Estimated by a model fitted to DFT

{"formula": "Pm-3m TmTl(110) on P6/mmm LaCu2(0001)", "xc": "surrogate r2SCAN+rVV10", "interfacial work of separation [J m-2]": 2.3}
{"formula": "YH₂(111)/Ca₄P₂O(001) interface", "xc": "surrogate r2SCAN+rVV10", "remark": "this method failed a lab check: work of separation", "interfacial work of separation [J m-2]": 0.7}
{"formula": "Fe₃C(010)/Ge(110) interface", "xc": "surrogate r2SCAN+rVV10", "remark": "this method failed a lab check: work of separation", "interfacial work of separation [J m-2]": 3}
{"formula": "Ta₂C(0001)/LaTaO₄(100) interface", "xc": "surrogate r2SCAN+rVV10", "remark": "this method failed a lab check: work of separation", "interfacial work of separation [J m-2]": 1.6}
{"formula": "ZrC(100)/TiO₂(100) [P4₂/mnm] interface", "xc": "surrogate r2SCAN+rVV10", "remark": "this method failed a lab check: work of separation", "interfacial work of separation [J m-2]": 0.8}
{"formula": "YZn(100)/Ta₃Al₂C(100) interface", "xc": "surrogate r2SCAN+rVV10", "interfacial work of separation [J m-2]": 3.6}
{"formula": "Fdd2 Y3Ge5(001) on I4/mmm In(110)", "xc": "surrogate r2SCAN+rVV10", "interfacial work of separation [J m-2]": 1.2}
{"formula": "Ru(0001)/Li₂CN₂(101) interface", "xc": "surrogate r2SCAN+rVV10", "remark": "this method failed a lab check: work of separation", "interfacial work of separation [J m-2]": 0.8}
{"formula": "HoTl(110)/ZrW₂(110) interface", "xc": "surrogate r2SCAN+rVV10", "interfacial work of separation [J m-2]": 3.5}
{"formula": "Ru(0001)/Li₂O(111) interface", "xc": "surrogate r2SCAN+rVV10", "remark": "this method failed a lab check: work of separation", "interfacial work of separation [J m-2]": 0.7}
{"formula": "BaPbO₃(121)/K₂PtS₂(011) interface", "xc": "surrogate r2SCAN+rVV10", "interfacial work of separation [J m-2]": 0.6}
{"formula": "Nb₃S₄(101̄0)/SrS₂(112) interface", "xc": "surrogate r2SCAN+rVV10", "remark": "this method failed a lab check: work of separation", "interfacial work of separation [J m-2]": 1.3}
{"formula": "ZrN(100)/BiTi₈O₇(010) interface", "xc": "surrogate r2SCAN+rVV10", "interfacial work of separation [J m-2]": 1.5}
{"formula": "Cmcm AgCuS(010) on R-3m TlBiS2(01-12)", "xc": "surrogate r2SCAN+rVV10", "interfacial work of separation [J m-2]": 0.6}
{"formula": "Cmcm Hf3AlN(010) on P63/mmc Co(0001)", "xc": "surrogate r2SCAN+rVV10", "interfacial work of separation [J m-2]": 4.5}
{"formula": "Pnma Bi2S3(100) on Fm-3m PbF2(111)", "xc": "surrogate r2SCAN+rVV10", "interfacial work of separation [J m-2]": 0.4}
{"formula": "Ta₃Al₂C(110)/Os(0001) interface", "xc": "surrogate r2SCAN+rVV10", "interfacial work of separation [J m-2]": 4.9}
{"formula": "Ti₃O(101̄0)/RhF₃(011̄2) interface", "xc": "surrogate r2SCAN+rVV10", "remark": "this method failed a lab check: work of separation", "interfacial work of separation [J m-2]": 6}
{"formula": "Zn(0001)/CaCd₂Sb₂(101̄1) interface", "xc": "surrogate r2SCAN+rVV10", "remark": "this method failed a lab check: work of separation", "interfacial work of separation [J m-2]": 0.8}
{"formula": "C2/m TaSb2(10-1) on Im-3m Nb(110)", "xc": "surrogate r2SCAN+rVV10", "interfacial work of separation [J m-2]": 2.4}
{"formula": "Ru(0001)/RbNdS₂(101̄4) interface", "xc": "surrogate r2SCAN+rVV10", "remark": "this method failed a lab check: work of separation", "interfacial work of separation [J m-2]": 1.4}
{"formula": "LaGa₂(101̄2)/Nb(110) interface", "xc": "surrogate r2SCAN+rVV10", "interfacial work of separation [J m-2]": 2.7}
{"formula": "P63/mmc Mg(10-11) on P6/mmm ZrB2(10-11)", "xc": "surrogate r2SCAN+rVV10", "interfacial work of separation [J m-2]": 2.2}
{"formula": "TiSi₂(001) [Fddd]/ZrSi₂(021) interface", "xc": "surrogate r2SCAN+rVV10", "interfacial work of separation [J m-2]": 2.6}